Surrogate-model predictions.

According to ML-r2SCAN+rVV10, 2L-CaHCl (remark: this method failed a lab check) has a work of separation of 0.363 J/m².
According to ML-r2SCAN+rVV10, 2L-AlSiTe3 (remark: this method failed a lab check) has a work of separation of 0.246 J/m².
At the ML-r2SCAN+rVV10 level, 2L-TaNi2Te3 (remark: this method failed a lab check) shows a work of separation of 0.354 J/m².
At the ML-r2SCAN+rVV10 level, 2L-ReSeS (remark: this method failed a lab check) shows a work of separation of 0.333 J/m².